These calculated values have been blurred a little, so none is exact

α-GaN, Be_Ga-V_Ga pair / approximate HSE06 (remark: Be_Ga–v_Ga can rearrange into a lower defect) / energy of the -1/-2 transition above the valence band top 1.51 eV
bixbyite Y2O3, missing oxygen atom beside zirconium in place of one yttrium atom / approximate HSE06 (remark: at or just beyond a band edge in HSE06) / thermodynamic -2/-3 level above the valence band 5.69 eV
hafnon, HfSiO4, F_O-Si_Hf complex / approximate HSE06 / +2/+1 charge-state transition energy above the VBM 0.01 eV
Hf0.5Zr0.5O2 in hafnia's polar orthorhombic form, with Hf and Zr in alternate (001) planes, La_Hf substitution paired with titanium in place of one hafnium atom / approximate HSE06 (remark: the host may rearrange around La_Hf–Ti_Hf(+1); the host may rearrange around La_Hf–Ti_Hf(+2)) / +2/+1 level relative to the VBM 0.62 eV
β-Si3N4, C_N-O_N pair / approximate HSE06 / energy of the +2/+1 transition above the valence band top 0.78 eV
zircon, ZrSiO4, La_Zr substitution paired with Y substituting for Zr / approximate HSE06 (remark: a lower state of La_Zr–Y_Zr(+1) may be missing) / ε(+1/0) referenced to the valence band edge 0.37 eV
h-BN, substitutional B on the N sublattice / approximate HSE06 (remark: B_N(+1) may not be converged) / (+1/0) level measured from the valence band maximum 0.91 eV
4H-SiC, Si at a C site beside F at a C site / approximate HSE06 / +1/0 ionization level above the VBM 3.04 eV
monoclinic HfO2, nitrogen interstitial / approximate HSE06 (remark: N_i can rearrange into a lower defect) / transition level above valence band (+3/+2) 1.12 eV
diamond-cubic Ge (Fd-3m), In on Ge's site next to a vacancy of Ge / approximate HSE06 / 0/-1 thermodynamic level (from VBM) -0.14 eV
diamond, Al replacing a C atom next to the C vacancy / approximate HSE06 / (0/-1) level measured from the valence band maximum 1.53 eV
orthorhombic Si2N2O, empty N lattice site adjacent to substitutional O on the N site / approximate HSE06 / transition level above valence band (-1/-2) 5.52 eV
2H-WSe2, Nb substituting for W paired with O on the Se site / approximate HSE06 / E(0/-1) − E_VBM 0.04 eV
rock-salt MgO, Ti_Mg-V_O pair / approximate HSE06 / ε(+2/+1) − E_V 2.58 eV
bulk 2H-MoS2, C on S's site next to Cl on S's site / approximate HSE06 / transition level above valence band (0/-1) 0.58 eV
α-Al2O3, Zr atom occupying an Al site / approximate HSE06 / ε(+1/0) referenced to the valence band edge 6.04 eV